Estimates from a network trained on simulations for materials that may not exist

Formula & Space group & Case & Method & Remark & Result \\
\hline
K2AlBSe4 & P-6 & Fe on Al's site, in the growth that favours it most & ML-r2SCAN with HSE06 band edges & further charges may be stable & defect formation energy at mid-gap 0.04 eV \\
trirutile Ta$_2$ZnO$_6$ & - & substitutional Fe on the Zn site (FeZn), under the most favorable growth conditions for the defect & ML-r2SCAN with HSE06 band edges & further charges may be stable & defect formation energy at mid-gap -0.53 eV \\
CaAl2As2O7 & R32 & N on O's site, in the growth that favours it most & ML-r2SCAN with HSE06 band edges & further charges may be stable & defect formation energy at mid-gap 3.24 eV \\
ZnO & Fm-3m & substitutional Ba on the O site (BaO) & an ML model of the study of a defect (r2SCAN, against HSE06's band edges) & further charges may be stable & energy of formation of the defect with the Fermi energy at the gap centre, in the growth limit that favours it 6.56 eV \\
KY2AsTe2 & P-3m1 & interstitial Te, in the growth that favours it most & ML-r2SCAN+rVV10 with HSE06 band edges & further charges may be stable & defect formation energy at mid-gap 2.35 eV \\
ZnIn2SnP4 & I-42m & Tm on Zn's site, in the growth that favours it most & ML-r2SCAN with HSE06 band edges & further charges may be stable & defect formation energy at mid-gap 1.65 eV \\
BaAsSe3 & P21/c & F on Se's site, in the growth that favours it most & ML-r2SCAN+rVV10 with HSE06 band edges & further charges may be stable & defect formation energy at mid-gap 1.22 eV \\
Al$_7$GaO$_{12}$ & R-3 & substitutional Ni on the Ga site (NiGa) & an ML model of the study of a defect (r2SCAN, against HSE06's band edges, with one trapped carrier's self-interaction removed) & further charges may be stable & energy of formation of the defect with the Fermi energy at the gap centre, in the growth limit that favours it -0.03 eV \\
CaSrS$_2$ & P4/nmm & native S interstitial (S$_{\mathrm{i}}$), under the most favorable growth conditions for the defect & ML-r2SCAN+rVV10 with HSE06 band edges & further charges may be stable & defect formation energy at mid-gap 1.48 eV \\
Mg2Al2O5 & P2/m & F on O's site, in the growth that favours it most & ML-r2SCAN with HSE06 band edges & further charges may be stable & defect formation energy at mid-gap -0.24 eV \\
InSbSe & Cm & Si on Se's site, in the growth that favours it most & ML-r2SCAN+rVV10 with HSE06 band edges & further charges may be stable & defect formation energy at mid-gap 2.14 eV \\
PbBrF & P4/nmm & interstitial H & an ML model of the study of a defect (r2SCAN+rVV10, against HSE06's band edges) & further charges may be stable & energy of formation of the defect with the Fermi energy at the gap centre, in the growth limit that favours it 1.52 eV \\
In3AlO6 & R-3 & interstitial Mg & an ML model of the study of a defect (r2SCAN, against HSE06's band edges) & further charges may be stable & energy of formation of the defect with the Fermi energy at the gap centre, in the growth limit that favours it 0.50 eV \\
Ca2NH & Pnma & interstitial Si & an ML model of the study of a defect (r2SCAN, against HSE06's band edges) & further charges may be stable & energy of formation of the defect with the Fermi energy at the gap centre, in the growth limit that favours it 3.97 eV \\
IrSbS & Pbca & substitutional N on the S site (NS), under the most favorable growth conditions for the defect & ML-r2SCAN with HSE06 band edges & further charges may be stable & defect formation energy at mid-gap 3.09 eV \\
AlY$_3$O$_6$ & Cmc2$_1$ & substitutional Zr on the Y site (ZrY), under the most favorable growth conditions for the defect & ML-r2SCAN with HSE06 band edges & further charges may be stable & defect formation energy at mid-gap -0.74 eV \\
AlCuGeTe$_4$ & I-4 & Te-on-Ge antisite (TeGe), under the most favorable growth conditions for the defect & ML-r2SCAN+rVV10 with HSE06 band edges & further charges may be stable & defect formation energy at mid-gap 1.38 eV \\
AlIn$_3$Sb$_4$ & P-43m & substitutional Mg on the Al site (MgAl), under the most favorable growth conditions for the defect & ML-r2SCAN+rVV10 with HSE06 band edges & further charges may be stable & defect formation energy at mid-gap 0.21 eV \\
CdKSb & P4/nmm & Ru at an interstitial site (Ru$_{\mathrm{i}}$), under the most favorable growth conditions for the defect & ML-r2SCAN+rVV10 with HSE06 band edges & further charges may be stable & defect formation energy at mid-gap 2.74 eV \\
Al$_3$InP$_4$ & P-43m & substitutional Be on the Al site (BeAl), under the most favorable growth conditions for the defect & ML-r2SCAN with HSE06 band edges & further charges may be stable & defect formation energy at mid-gap 0.40 eV \\
KZnAsS4 & Pna21, #33 & antisite K on the Zn sublattice, in the growth that favours it most & ML-r2SCAN with HSE06 band edges & further charges may be stable & defect formation energy at mid-gap 1.51 eV \\
Zn$_8$Se$_7$S & F-43m & substitutional P on the S site (PS) & an ML model of the study of a defect (r2SCAN, against HSE06's band edges, with one trapped carrier's self-interaction removed) & further charges may be stable & energy of formation of the defect with the Fermi energy at the gap centre, in the growth limit that favours it 0.29 eV \\
Er$_3$SiNiS$_7$ & C2 & S monovacancy (VS), under the most favorable growth conditions for the defect & ML-r2SCAN with HSE06 band edges & further charges may be stable & defect formation energy at mid-gap 1.90 eV \\
SnMgNa$_2$Te$_4$ & I-42m & Te monovacancy (VTe), under the most favorable growth conditions for the defect & ML-r2SCAN+rVV10 with HSE06 band edges & further charges may be stable & defect formation energy at mid-gap 1.34 eV \\
ZnLiCO$_3$ & P2$_1$/c & Zn monovacancy (VZn), under the most favorable growth conditions for the defect & ML-r2SCAN with HSE06 band edges & further charges may be stable & defect formation energy at mid-gap 1.15 eV \\
HgCu$_2$GeS$_4$ & I-42m & substitutional Mg on the Cu site (MgCu), under the most favorable growth conditions for the defect & ML-r2SCAN with HSE06 band edges & further charges may be stable & defect formation energy at mid-gap 0.42 eV \\
NbScO$_4$ & P2/c & native Nb interstitial (Nb$_{\mathrm{i}}$), under the most favorable growth conditions for the defect & ML-r2SCAN with HSE06 band edges & further charges may be stable & defect formation energy at mid-gap -0.80 eV \\
Zn$_2$NI & Pnma & Zn-on-I antisite (ZnI), under the most favorable growth conditions for the defect & ML-r2SCAN with HSE06 band edges & further charges may be stable & defect formation energy at mid-gap 1.83 eV \\
GeSeS & P21/c & interstitial Li & an ML model of the study of a defect (r2SCAN+rVV10, against HSE06's band edges) & further charges may be stable & energy of formation of the defect with the Fermi energy at the gap centre, in the growth limit that favours it 0.44 eV \\
GaInSb$_2$ & P-4m2 & substitutional C on the Sb site (CSb) & an ML model of the study of a defect (r2SCAN+rVV10, against HSE06's band edges) & further charges may be stable & energy of formation of the defect with the Fermi energy at the gap centre, in the growth limit that favours it 2.53 eV \\
Zn2Be8PoTe9 & Cc & Po vacancy, in the growth that favours it most & ML-r2SCAN with HSE06 band edges & further charges may be stable & defect formation energy at mid-gap 2.24 eV \\
GaInP$_2$ & I-42d & P monovacancy (VP), under the most favorable growth conditions for the defect & ML-r2SCAN with HSE06 band edges & further charges may be stable & defect formation energy at mid-gap 2.14 eV \\